Crystal & Symmetry & Theory & Estimated band gap with spin-orbit coupling [eV] \\
\hline
InBiS3 & P-31m & ML-HSE06 & 1.33 \\